Surrogate-model predictions

Crystal & Space group & System & Theory & Remark & Result \\
\hline
corundum (aluminum(III) oxide) & - & S substituting for O complexed with N substituting for O & ML-predicted HSE & shallow levels aren't counted & E(0/−1) - E$_{VBM}$ 3.33 eV \\
elemental silicon & Fd-3m, #227 & migration of the vanadium interstitial, diamond-cubic, 1+ charge state & ML-estimated HSE & - & migration barrier 1.17 eV \\
3C-carborundum & F-43m, #216 & Sn substituting for Si complexed with O substituting for C & estimated HSE & - & association energy (positive if bound) for ($\mathrm{O_{C}}$-$\mathrm{Sn_{Si}}$)[+2] from $\mathrm{O_{C}}$[+2] + $\mathrm{Sn_{Si}}$[0] 0.31 eV \\
monoclinic HfO2 & P21/c & interstitial Cu next to interstitial Cu & estimated HSE & - & association energy (positive if bound) for neutral defects 1.31 eV \\
baddeleyite (zirconium(IV) oxide) & - & Re substituting for Zr complexed with La substituting for Zr & estimated HSE & shallow levels aren't counted & E$_{CBM}$ - E(−2/−3) 0.22 eV \\
gallium monoarsenide & F-43m, #216 & migration of the Sr interstitial, zinc-blende, 2+ charge state & surrogate HSE & - & migration barrier 1.48 eV \\
wurtzite aluminium nitride & P6$_3$mc, #186 & interstitial Co atom complexed with Sc substituting for Al & ML-predicted HSE & - & association energy (positive if bound) for neutral defects 0.52 eV \\
Ga2O3 & C2/m & W migration by the interstitial mechanism, β-phase, charge +2 & ML-estimated r²SCAN & - & migration barrier 1.28 eV \\